At the ML-r2SCAN+rVV10 level, the bcc Cr(110)/monoclinic LaNbO4(110) interface (remark: this method failed a lab check) shows a work of separation (WoS) of 1.2 J m-2.

At the ML-DFT-r2SCAN level, a-Ti0.54La0.24Ta0.12Si0.1O1.94 (remark: a learned potential made the glass) shows a static dielectric constant of 23.

At the ML-r2SCAN+rVV10 level, Ti2Ca13(103) surface (space group No. 2) shows a work function φ of 2.9 eV.

According to ML-HSE06 + SOC, InGaAs (43.75% In)/In0.6875Al0.1875Ga0.125P, coherently strained to (001)-oriented InP (remark: this method failed a lab check) has an Ec(In0.6875Al0.1875Ga0.125P) - Ec(In0.4375Ga0.5625As) of 0.6 eV.

At the ML-r2SCAN+U level, the (001) surface of MgSnF4 (space group P212121) shows a surface energy per unit area of 0.3 J m-2.

According to ML-r2SCAN+U, ordered inverse spinel MnMg2O4 (300 K) has a κ_lat without phonon-isotope scattering of 26 W/m-K.

According to ML-DFT-r2SCAN, NbTi3KO9 (space group No. 31) has an E_f of -3.1 eV/atom.

At the ML-DFT-r2SCAN level, UYLi2S4 (space group No. 10) shows an estimated band gap Eg of 0.0 eV.

At the ML-r2SCAN+U level, Co2NiSb2O8 (space group No. 64) shows a modulus of elasticity in shear of 62 GPa.

According to ML-DFT-HSE06, low-temperature tetragonal NiLa2O4(001) surface (from the bulk band edges) has an ionisation energy of 4.0 eV.

At the ML-DFT-r2SCAN level, NpHf6N (space group No. 224) shows an estimated band gap Eg of 0.0 eV.

At the ML-r2SCAN+rVV10, quasi-harmonic to first order level, Co4Ni4Ge5Te6Pb5 (space group No. 2) shows a mean linear thermal expansion coefficient at 300 K from r2SCAN of 13 10⁻⁶/K.

At the ML-r2SCAN+rVV10 level, a dilute As impurity in Bi (elemental bismuth) (space group No. 166) shows a solution energy E_sol (elemental solute reference) of 0.3 eV.

At the ML-DFT-r2SCAN level, CoNa2H5 (space group No. 22) (remark: without LO-TO splitting) shows a highest phonon wavenumber at q = 0 (without LO–TO splitting) of 1924 cm⁻¹.

At the ML-r2SCAN+rVV10 level, a-Zr0.44Bi0.32B0.2Hf0.04O1.74 (remark: a learned potential made the glass) shows a density (d) of 6.4 g cm⁻³.

At the ML-DFT-r2SCAN level, Ag2CoLa2 (space group No. 12) shows an E_f of -0.1 eV/atom.

At the ML-r2SCAN+rVV10 level, Zn2HgMg2Te5 (space group No. 119) shows a modulus of elasticity in shear of 17 GPa.

At the ML-DFT-r2SCAN level, TiAl4N5 (space group No. 87) shows a bulk modulus B of 272 GPa.

According to ML-DFT-r2SCAN, Li6LaTlMo2O12 (space group P212121) (remark: without LO-TO splitting) has a highest phonon wavenumber at q = 0 (without LO–TO splitting) of 852 cm⁻¹.

According to ML-r2SCAN on a learned potential's paths, vacancy-mediated germanium self-diffusion in CrGe2 (space group No. 63) (path: the easiest) has a migration barrier of 0.3 eV.

According to ML-DFT-r2SCAN, BaGeGa2Se6 (space group No. 1) has a static relative permittivity of 14.

At the ML-DFT-r2SCAN level, HfErN2 (space group No. 72) (remark: 4f levels left out) shows an estimated band gap Eg of 0.0 eV.

At the ML-r2SCAN+rVV10 level, the tetragonal InGaP2(100) [zincblende (110)]/cubic HfN(100) interface (remark: this method failed a lab check) shows a work of separation (WoS) of 1.6 J m-2.

At the ML-r2SCAN with HSE06 band edges level, Ru on top of N-terminated diamond(100) (remark: this method failed a lab check) shows a barrier height ΦBn of 3.2 eV.

At the ML-r2SCAN+rVV10 level, the HfTe2/single-layer HfSe2 junction shows an unrelaxed work of separation W_sep of 0.2 J m-2.

At the ML-DFT-r2SCAN level, GaSc5 (space group No. 65) shows a bulk modulus B of 62 GPa.

At the ML-RPBE level, the (01-12) surface of La3TeSn2 (space group P-3m1) shows a RPBE adsorption energy of H of -0.3 eV.

At the ML-DFT-r2SCAN level, a neutral vacancy on the silicon sublattice in WSi (space group No. 65) (silicon chemical potential at its upper limit) shows a formation energy of 2.2 eV.

According to ML-DFT-r2SCAN, GaInSc4N4 (space group No. 47) has a bulk modulus B of 139 GPa.

At the ML-DFT-r2SCAN level, B7Cr10Fe83 metallic glass (remark: a learned potential made the glass) shows an E_form of 0.2 eV/atom.

According to ML-DFT-r2SCAN, Pb4PuPd3Na (space group No. 191) has a bulk modulus B of 58 GPa.

According to ML-r2SCAN+rVV10, the (114) surface of ZrIrAl5 (space group P4/mmm) has a work function φ of 4.5 eV.